| Crystal | Theory | Remark | Formation energy [eV/atom] |
|---|---|---|---|
| amorphous Co37B25Ta23Ti15 | ML-r2SCAN | a learned potential made the glass | -0.21 |
| Si$_{0.63}$Li$_{0.28}$Y$_{0.09}$O$_{1.535}$ glass | ML-r2SCAN+rVV10 | a learned potential made the glass | -2.97 |
| amorphous Te67Ni33 oxide | ML-r2SCAN+rVV10 | a learned potential made the glass | -1.20 |
| Si$_{0.55}$Ge$_{0.32}$Ta$_{0.13}$O$_{2.065}$ glass | ML-r2SCAN+rVV10 | a learned potential made the glass | -2.57 |